Estimates, from a fitted model

The ML-estimated highest phonon frequency of Ir0.6Co0.4O2 equals 744 wavenumbers.
entry: K2Se0.9S0.1Cl6 | ML-estimated highest zone-center phonon frequency | 352 cm⁻¹
RT ML-estimated highest optical phonon frequency of Rb2Si3: 530 cm⁻¹
- Tl2PtCCl10: ML-estimated maximum zone-centre phonon frequency ~ 1235 cm⁻¹
As discussed, the ML-estimated highest optical phonon frequency of Mn2Zn3Se4S3O24 is 131 meV.
Under ambient conditions, La4AsBrO8 has an ML-estimated highest optical phonon frequency of 780 cm⁻¹.
The accepted ML-estimated highest optical mode frequency of lithium tetrahydrogallate is 1925 wavenumbers.
If I recall correctly, NaLiMoO4 has an ML-estimated highest phonon frequency of 880 wavenumbers.